Task: estimate the ML-r²SCAN with HSE06 band edges result for the point defect Ta(Mn) in MnTaO₃F in P1̄ (under the most favorable growth conditions for the defect) (remark: further charges may be stable).
Answer: formation energy with Fermi level in mid gap 1.42 eV

Task: estimate the ML-DFT (r2SCAN) result for KRbTl₂Cd₂F₁₂ in P4₂nm.
Answer: hole mass 3.22 m_e

Q: What does ML-r²SCAN+rVV10 give for amorphous W48Si31Ta11H10 at 2.561 g/cm³ (remark: a learned potential made the glass)?
A: The Young's modulus is 247 GPa.

Q: What does ML-DFT (r2SCAN) give for Li₂SiNi₄As₂W in Pmmm?
A: The phonon-limited resistivity at 300 K is 30.3 μΩ cm.